Estimates from a network trained on simulations for materials that may not exist (not calculations)

According to ML-RPBE, the (010) face of RuGe2 (Pmmn) has a RPBE adsorption energy of N of 0.86 eV.
According to ML-BEEF-vdW, on RPBE's structures, the (103) face of V5Tc4 (I4/mmm) has a BEEF-vdW hydrogen adsorption energy E_ads of -0.77 eV.
At the ML-RPBE level, the (0001) face of Cr2GaB (P6_3/mmc) shows a RPBE adsorption energy of H of -0.87 eV.
At the ML model of the study of adsorption in HSE06 (starting from r²SCAN's structures) level, the (100) face of La3RuC4 (C2/m) shows a HSE06 adsorption energy of O of -1.95 eV.
At the ML-RPBE level, the (111) face of Cd2OSe (I-42d) shows a RPBE adsorption energy of H of -0.25 eV.
At the ML-RPBE level, the (101) face of Hf4NiPt3 (Pmm2) shows a RPBE adsorption energy of C of 1.82 eV.
According to an ML model of the study of adsorption in HSE06+D4 (starting from r²SCAN's structures), the (101) face of ordered Ba0.625Ca0.375 (P4/mmm) has a F adsorption energy (HSE06+D4) of -3.14 eV.
At the ML-RPBE level, the (110) face of CrMn2Fe (Fm-3m) shows a RPBE adsorption energy of H of -0.67 eV.
According to an ML model of the study of adsorption in HSE06 (starting from r²SCAN's structures), the (11-20) face of Ir2BiGa (P-6m2) has a HSE06 adsorption energy of S of -1.29 eV.
At the ML model of the study of adsorption in HSE06+D4 (starting from r²SCAN's structures) level, the (001) face of LaFe2As2 (I4/mmm) shows a H adsorption energy (HSE06+D4) of -0.33 eV.
According to ML-r2SCAN meta-GGA, the (11-20) surface of Fe5Ir2 (R-3m) has a r2SCAN-calculated adsorption energy E_ads for HCOO of -2.20 eV.
At the ML-RPBE level, the (100) face of Fe6Pd5Ge6 (I222) shows a RPBE adsorption energy of O of 0.32 eV.
According to ML-RPBE, the (100) surface of CuCr2Se4 (Fd-3m) has an OH adsorption energy (RPBE) of 0.43 eV.
At the ML-RPBE level, the (011) face of Pd5Te4 (P2_1) shows a RPBE adsorption energy of H of 0.20 eV.
At the ML model of the study of adsorption in HSE06+D4 (starting from r²SCAN's structures) level, the (111) face of TaAl6Co10Pd5 (Cm) shows a ΔE_ads(CO) at the HSE06-D4 level of -2.23 eV.
According to ML-r2SCAN meta-GGA, the (011) surface of Y4Pt3Sc (Pmm2) has an Ead of O using r²SCAN of -3.30 eV.
According to an ML model of the study of adsorption in HSE06+D4 (starting from r²SCAN's structures), the (20-21) surface of Ba3InTe2O9 (P-3m1) has a ΔE_ads(OH) at the HSE06-D4 level of 0.04 eV.
At the ML-RPBE level, the (10-10) face of LiDySn (P6_3mc) shows an OH adsorption energy (RPBE) of -2.13 eV.
At the ML-RPBE level, the (111) surface of HfAuGa2 (P4/mmm) shows a RPBE adsorption energy of N of -0.64 eV.
At the ML-r2SCAN meta-GGA level, the (110) face of MgAuSb (F-43m) shows an Ead of F using r²SCAN of -1.65 eV.
At the ML-RPBE level, the (111) face of La2YAg3 (P4/mmm) shows an OH adsorption energy (RPBE) of -1.98 eV.
At the ML-r2SCAN meta-GGA level, the (0001) face of Sn5O6 (R-3m) shows an Ead of H using r²SCAN of 0.56 eV.
According to ML-r2SCAN meta-GGA, the (11-20) surface of ZrCo6Ge6 (P6/mmm) has an Ead of O using r²SCAN of -1.10 eV.
At the ML-RPBE level, the (211) face of Si2CO6 (Ima2) shows a RPBE adsorption energy of H of 0.13 eV.